Estimated by a model fitted to DFT

surrogate HSE06 gives vacancy-mediated Ga diffusion on the O sublattice in rhombohedral lithium metatantalate (#161) (q = -1) a migration barrier of 3.66 eV.

ML-predicted HSE06 gives diffusion of interstitial Ru in 4H-carborundum (#186) (q = +1) a migration barrier of 2.45 eV.

ML-estimated r2SCAN gives diffusion of interstitial As in rutile titanium(IV) oxide (#136) (q = +3) a migration barrier of 1.24 eV.

ML-r2SCAN gives vacancy-mediated Ga diffusion on the Ir sublattice in fcc iridium (#225) a migration barrier of 2.38 eV.

surrogate r2SCAN gives diffusion of interstitial Ti in wurtzite gallium mononitride (#186) (q = +4) a migration barrier of 1.73 eV.

ML-predicted HSE06 gives S migration by the interstitial mechanism in ZnTe (F-43m) (zinc-blende, charge -2) a migration barrier of 1.11 eV.

ML-estimated r2SCAN predicts that diffusion of interstitial Cl in zinc-blende ZnS (#216) (q = +3) has a migration barrier of 1.34 eV.

ML-estimated r2SCAN gives diffusion of interstitial Re in ordered crystalline indium gallium zinc oxide (#10) (q = +2) a migration barrier of 1.06 eV.

ML-estimated HSE06 gives diffusion of interstitial Si in zinc-blende gallium monoarsenide (#216) (q = +4) a migration barrier of 1.74 eV.

surrogate r2SCAN gives diffusion of interstitial C in α-quartz germanium oxide (#152) (q = +4) a migration barrier of 1.4 eV.

estimated r2SCAN gives Fe migration by the interstitial mechanism in AlN (P63mc) (wurtzite, charge +3) a migration barrier of 2.1 eV.

ML-HSE06 gives Ta migration by the interstitial mechanism in WS2 (P63/mmc) (bulk 2H, charge +3) a migration barrier of 1.55 eV.

surrogate r2SCAN gives vacancy-mediated Br diffusion on the F sublattice in orthorhombic yttrium(III) fluoride (#62) (q = +1) a migration barrier of 1.35 eV.

ML-estimated r2SCAN gives Zn migration by the interstitial mechanism in C (Fd-3m) (diamond-cubic, charge 0) a migration barrier of 2.31 eV.

ML-HSE06 gives As migration by the interstitial mechanism in ZrSiO4 (I41/amd) (zircon-type, charge -1) a migration barrier of 0.67 eV.

ML-estimated HSE06 gives diffusion of interstitial Sb in bixbyite scandium(III) oxide (#206) (q = +3) a migration barrier of 1.84 eV.

ML-predicted r2SCAN predicts that Hf migration by the interstitial mechanism in Si (Fd-3m) (diamond-cubic, charge +2) has a migration barrier of 1.98 eV.

surrogate r2SCAN gives diffusion of interstitial Ag in β-gallia (#12) (q = +2) a migration barrier of 0.29 eV.

ML-predicted r2SCAN predicts that Ar migration by the interstitial mechanism in ZnO (P63mc) (wurtzite, charge 0) has a migration barrier of 0.73 eV.

surrogate HSE06 predicts that Y migration by the interstitial mechanism in BeO (P63mc) (wurtzite, charge +3) has a migration barrier of 2.02 eV.

surrogate r2SCAN gives Ge migration by the vacancy mechanism in CaF2 (Fm-3m) (fluorite-type, on Ca's site, paired with a vacancy of Ca, charge -2) a migration barrier of 1.76 eV.

ML-estimated r2SCAN predicts that S migration by the vacancy mechanism in CdTe (F-43m) (zinc-blende, on Te's site, paired with a vacancy of Te, charge +2) has a migration barrier of 1.38 eV.

estimated r2SCAN gives diffusion of interstitial Sb in diamond-cubic germanium (#227) (q = -1) a migration barrier of 0.98 eV.

ML-predicted r2SCAN gives vacancy-mediated Hf diffusion on the Ti sublattice in rock-salt titanium(III) nitride (#225) a migration barrier of 4.55 eV.

estimated HSE06 predicts that vacancy-mediated As diffusion on the O sublattice in θ-aluminium oxide (#12) (q = -1) has a migration barrier of 4.32 eV.

ML-r2SCAN predicts that vacancy-mediated Sr diffusion on the In sublattice in bixbyite indium sesquioxide (#206) (q = -4) has a migration barrier of 2.27 eV.

ML-predicted r2SCAN predicts that diffusion of interstitial Sc in rhombohedral lanthanum aluminum oxide (#167) (q = +3) has a migration barrier of 1.86 eV.

ML-r2SCAN gives diffusion of interstitial Pd in cuprite dicopper oxide (#224) (q = 0) a migration barrier of 0.56 eV.

ML-predicted r2SCAN gives vacancy-mediated Cr diffusion on the N sublattice in WC-type tantalum(III) nitride (#187) a migration barrier of 4.77 eV.

surrogate r2SCAN predicts that vacancy-mediated Cd diffusion on the Zr sublattice in monoclinic zirconium oxide (#14) (q = -6) has a migration barrier of 2.16 eV.

surrogate r2SCAN gives Sr migration by the interstitial mechanism in GaP (F-43m) (zinc-blende, charge +2) a migration barrier of 1.43 eV.

ML-predicted HSE06 predicts that diffusion of interstitial Sc in hexagonal lanthanum(III) oxide (#164) (q = +3) has a migration barrier of 1.31 eV.